# Output of a DFT surrogate for possibly hypothetical materials

VTe2/single-layer PtSe2 junction by ML-r²SCAN+rVV10 -> unrelaxed work of separation W_sep 0.29 J m-2
PdTe2/single-layer PbI2 junction by ML-r²SCAN+rVV10 -> unrelaxed work of separation W_sep 0.20 J m-2
monolayer Bi2Te3 on Sn(101) by ML-r²SCAN+rVV10 -> unrelaxed work of separation W_sep 0.41 J m-2
Pt(111)/single-layer PdS2 junction by ML-r²SCAN+rVV10 -> unrelaxed work of separation W_sep 1.49 J m-2
CoSi2(110)/single-layer SnO junction by ML-r²SCAN+rVV10 -> unrelaxed work of separation W_sep 1.43 J m-2
Zn(10-10)/single-layer PtS2 junction by ML-r²SCAN+rVV10 -> unrelaxed work of separation W_sep 0.51 J m-2
1T-TaSe2/single-layer BiOI junction by ML-r²SCAN+rVV10 -> unrelaxed work of separation W_sep 0.24 J m-2
As(01-12)/single-layer ZrNCl junction by ML-r²SCAN+rVV10 -> unrelaxed work of separation W_sep 0.27 J m-2
monolayer GaS on Ti(11-20) by ML-r²SCAN+rVV10 -> unrelaxed work of separation W_sep 6.54 J m-2
monolayer α-In2Se3 (tetrahedral In down) on TaSe2 by ML-r²SCAN+rVV10 -> unrelaxed work of separation W_sep 0.24 J m-2
TiS2/single-layer SnO junction by ML-r²SCAN+rVV10 -> unrelaxed work of separation W_sep 0.25 J m-2
VTe2/single-layer BiOCl junction by ML-r²SCAN+rVV10 -> unrelaxed work of separation W_sep 0.22 J m-2
Tl(0001)/single-layer WSSe (S side down) junction by ML-r²SCAN+rVV10 -> unrelaxed work of separation W_sep 0.45 J m-2
VN(100)/single-layer α-In2Se3 (tetrahedral In down) junction by ML-r²SCAN+rVV10 -> unrelaxed work of separation W_sep 0.42 J m-2
Mg(0001)/single-layer MoSSe (Se side down) junction by ML-r²SCAN+rVV10 -> unrelaxed work of separation W_sep 0.49 J m-2
TiN(100)/single-layer GaSe junction by ML-r²SCAN+rVV10 -> unrelaxed work of separation W_sep 0.59 J m-2
ZrSiS/single-layer PdS2 junction by ML-r²SCAN+rVV10 -> unrelaxed work of separation W_sep 0.29 J m-2
HfN(100)/single-layer HfS2 junction by ML-r²SCAN+rVV10 -> unrelaxed work of separation W_sep 1.98 J m-2
Mo(111)/single-layer MoS2 junction by ML-r²SCAN+rVV10 -> unrelaxed work of separation W_sep 2.12 J m-2
Al(111)/single-layer PdSe2 junction by ML-r²SCAN+rVV10 -> unrelaxed work of separation W_sep 2.28 J m-2
NbN(100)/single-layer SnS2 junction by ML-r²SCAN+rVV10 -> unrelaxed work of separation W_sep 2.91 J m-2
Pb(111)/single-layer arsenene junction by ML-r²SCAN+rVV10 -> unrelaxed work of separation W_sep 0.41 J m-2
Sn(100)/single-layer Bi2Te3 junction by ML-r²SCAN+rVV10 -> unrelaxed work of separation W_sep 0.40 J m-2
NbC(100)/single-layer ZrSe2 junction by ML-r²SCAN+rVV10 -> unrelaxed work of separation W_sep 0.95 J m-2